# Approximate values from a learned model for real and hypothetical materials (not simulated directly)

crystal & space group & system & functional & remark & result \\
\hline
monolayer InSe in contact with Re(10$\bar{1}$0) & - & - & ML-r²SCAN+rVV10 with HSE06 band edges & this method failed a lab check & barrier height Φ$_{Bn}$ 1.05 eV \\
hexagonal GaN(11$\bar{2}$0)/monoclinic AlNbO$_{4}$(20$\bar{1}$) heterojunction, coincidence cell 2 & - & - & ML-r²SCAN+rVV10 with HSE06 band edges & - & valence band offset ΔE$_{v}$ (positive if lower in AlNbO$_{4}$) 1.06 eV \\
Al & - & dilute limit of P doping & ML-r²SCAN & - & ΔH$_{sol}$ (elemental solute reference) 0.69 eV \\
glassy (Nb$_{2}$O$_{5}$)$_{0.51}$(Y$_{2}$O$_{3}$)$_{0.49}$ & - & - & ML-r²SCAN+rVV10 & a learned potential made the glass & E-modulus 98 GPa \\
In0.375Ga0.625As/Hg0.125Zn0.875S on Si0.5Ge0.5(001) & - & - & ML-HSE06 + spin-orbit coupling & this method failed a lab check & valence band offset ΔE$_{v}$ (positive if lower in Hg$_{0.125}$Zn$_{0.875}$S) 1.43 eV \\
amorphous As27Ga28Se39Te6 & - & - & ML-HSE06 & a learned potential made the glass & estimated energy gap excluding band tails 2.09 eV \\
Ag$_{2}$GeSbTe$_{4}$ & R$\bar{3}$m & - & ML-r²SCAN & - & estimated E$_{g}$ 0.00 eV \\
amorphous Ta35Zr32Si33 oxide & - & - & ML-r²SCAN+rVV10 & a learned potential made the glass & formation energy per atom -3.17 eV atom⁻¹ \\
Mg$_{3}$N$_{6}$Te$_{2}$ & C2/m & - & ML-DD-r²SCANH & - & estimated E$_{g}$ 3.09 eV \\
amorphous Si78Y16Mo6 oxynitride with 43% N & - & - & ML-r²SCAN & a learned potential made the glass & static dielectric constant 9.0 \\
glassy (SrO)$_{0.55}$(HfO$_{2}$)$_{0.45}$ & - & - & ML-r²SCAN+rVV10 & a learned potential made the glass & formation energy per atom -3.48 eV atom⁻¹ \\
Be3SiSbO2Cl3 & Fmm2 & - & ML-r²SCAN+rVV10 & - & G-modulus 21.1 GPa \\
CsFeP$_{2}$O$_{7}$(001) & P2$_{1}$/c & from the bulk band edges & ML-HSE06 & - & ionization potential (IP) 8.38 eV \\
Sc$_{4}$Be$_{2}$Ni$_{3}$Pd$_{3}$ & P$\bar{6}$2m & - & ML-r²SCAN & - & G-modulus 40.1 GPa \\
glassy Co$_{5}$C$_{80}$H$_{15}$ (at.%, ρ = 1.950 g/cm³) & - & - & ML-r²SCAN+rVV10 & a learned potential made the glass & E-modulus 181 GPa \\
YNi$_{2}$Si$_{3}$(114) & I4/mmm & - & an ML model of the study of adsorption in HSE06 (starting from r²SCAN's structures) & - & DFT-HSE06 adsorption energy of atomic oxygen -1.53 eV \\